Estimates from a network trained on simulations for materials that may not exist (not first-principles results)

With ML-DFT (r2SCAN), we obtain for MgBa$_2$S$_3$ (P-3m1, #164) a density of states effective mass for electrons of 1.01 m0. Calculations on FeRb$_2$F$_4$ (I4/mmm, #139) with ML-r2SCAN+U yield a density of states effective mass for electrons of 0.52 m0. With ML-DFT (r2SCAN), we obtain for CdH2 (Pbcn) a density of states effective mass for electrons of 0.48 m0. Calculations on LaAsO$_4$ (I4$_1$/amd, #141) with ML-DFT (r2SCAN) yield a density of states effective mass for electrons of 0.60 m0. Calculations on Fe$_2$BaBr$_8$ (C2/m, #12) with ML-r2SCAN+U+rVV10 yield a density of states effective mass for electrons of 13.8 m0. With ML-r2SCAN+rVV10, we obtain for TlRbGeCl$_6$ (P312, #149) a density of states effective mass for electrons of 1.71 m0. With ML-r2SCAN+U, we obtain for ZrSeO$_4$ (P2/c, #13) a density of states effective mass for electrons of 2.04 m0. Calculations on V$_2$MgO$_4$ (C2/c, #15) with ML-r2SCAN+U yield a density of states effective mass for electrons of 10.8 m0. Calculations on LiZr$_2$V$_3$O$_{12}$ (R-3c, #167) with ML-DFT (r2SCAN) yield a density of states effective mass for electrons of 3.8 m0. Calculations on BiPtSbO6 (P-1, #2) with ML-DFT (r2SCAN) yield a density of states effective mass for electrons of 1.48 m0. With ML-DFT (r2SCAN), we obtain for RaKPO$_4$ (Pnma, #62) a density of states effective mass for electrons of 0.44 m0. Calculations on Sr$_7$PdB$_6$O$_{18}$ (R-3, #148) with ML-DFT (r2SCAN) yield a density of states effective mass for electrons of 15.0 m0. Calculations on OsFeNb$_2$Sb$_2$ (P-4m2, #115) with ML-DFT (r2SCAN) yield a density of states effective mass for electrons of 0.60 m0. With ML-DFT (r2SCAN), we obtain for K2Sc(IO3)5 (Aem2) a density of states effective mass for electrons of 1.68 m0. Calculations on CuSiO3 (P-62m) with ML-r2SCAN+U yield a density of states effective mass for electrons of 18.4 m0. Calculations on TcLiO$_2$F$_4$ (P-42$_1$m, #113) with ML-r2SCAN+rVV10 yield a density of states effective mass for electrons of 18.2 m0. With ML-r2SCAN+rVV10, we obtain for CuH$_7$C$_7$O$_6$F (C2/m, #12) a density of states effective mass for electrons of 12.2 m0. Calculations on CrO3 (Ama2) with ML-r2SCAN+rVV10 yield a density of states effective mass for electrons of 8.5 m0. Calculations on CoCTaO$_6$ (P4$_2$nm, #102) with ML-r2SCAN+U yield a density of states effective mass for electrons of 2.33 m0. Calculations on ordered Si$_{0.5}$Ge$_{0.5}$TcO$_4$ (C2, #5) with ML-r2SCAN+U yield a density of states effective mass for electrons of 5.2 m0. With ML-r2SCAN+U+rVV10, we obtain for Ge$_2$PbCdBr$_8$ (P2/m, #10) a density of states effective mass for electrons of 0.82 m0. Calculations on K$_4$Sr$_2$Si$_2$GeMoP$_{10}$ (P1, #1) with ML-DFT (r2SCAN) yield a density of states effective mass for electrons of 3.0 m0. With ML-r2SCAN+U, we obtain for Fe$_4$Y$_2$Sr$_6$O$_{15}$ (P2/c, #13) a density of states effective mass for electrons of 15.2 m0. Calculations on C$_3$H$_5$Ag$_7$O$_7$ (Pc, #7) with ML-r2SCAN+rVV10 yield a density of states effective mass for electrons of 1.02 m0. Calculations on dashkovaite (C$_2$H$_6$MgO$_6$) with ML-r2SCAN+rVV10 yield a density of states effective mass for electrons of 6.9 m0. Calculations on MoTaCrO$_6$ (P4$_2$nm, #102) with ML-r2SCAN+U yield a density of states effective mass for electrons of 3.4 m0. With ML-r2SCAN+U, we obtain for CrMgKF$_6$ (Imma, #74) a density of states effective mass for electrons of 4.9 m0. Calculations on CsSc(NH2)4 (P-1) with ML-DFT (r2SCAN) yield a density of states effective mass for electrons of 0.53 m0. Calculations on Sn$_3$TlK$_5$ (P2$_1$/c, #14) with ML-DFT (r2SCAN) yield a density of states effective mass for electrons of 1.66 m0. With ML-r2SCAN+U, we obtain for Ti$_4$CrP$_6$O$_{24}$ (R-3, #148) a density of states effective mass for electrons of 14.4 m0. Calculations on NpScRb$_2$S$_4$ (P2/m, #10) with ML-r2SCAN+rVV10 yield a density of states effective mass for electrons of 0.77 m0. Calculations on Ti$_2$K$_6$O$_7$ (P2$_1$/c, #14) with ML-DFT (r2SCAN) yield a density of states effective mass for electrons of 0.60 m0.